Estimates from a network trained on simulations for known or invented materials (not calculations):

crystal & symmetry & system & method & remark & result \\
\hline
Ca$_5$MgSe$_6$ & C2/m, No. 12 & native selenium interstitial, at the chemical potential limit most favorable to the defect & ML-r2SCAN+rVV10 with HSE06 band edges & further charges may be stable & defect formation energy E^f for a mid-gap Fermi level 1.88 eV \\
YNb$_2$Ga$_4$ & I4/mmm, No. 139 & - & ML-r2SCAN & - & B$_0$ 124 GPa \\
Zn$_3$InN & Pm-3m, No. 221 & - & ML-r2SCAN & - & electrical resistivity at 300 K 20.5 μΩ·cm \\
Cu & Fm-3m, No. 225 & single zirconium impurity atom & ML-r2SCAN & - & dissolution energy from the elemental solute 0.72 eV \\
HgB$_2$Se$_4$ & Pnma, No. 62 & - & ML-r2SCAN+rVV10 & - & directionally averaged lattice thermal conductivity κ$_l$ at 300 K for a monoisotopic composition (Peierls–Boltzmann equation, r2SCAN) 1.56 W/(m·K) \\
Ga$_{0.5}$Al$_{0.5}$N–In$_{0.125}$Al$_{0.125}$Ga$_{0.75}$N heterointerface (substrate: GaN(10−10)) & - & - & ML-HSE06 + spin-orbit coupling & this method failed a lab check & hole barrier from Al$_{0.5}$Ga$_{0.5}$N into In$_{0.125}$Al$_{0.125}$Ga$_{0.75}$N -0.34 eV \\
OsZr on amorphous Al2O3 & - & - & ML-r2SCAN & a learned potential made the glass; this method failed a lab check & Φ$_m$,eff 3.62 eV \\
CaAlSn & Pnma, No. 62 & - & ML-r2SCAN & - & B$_0$ 48.6 GPa \\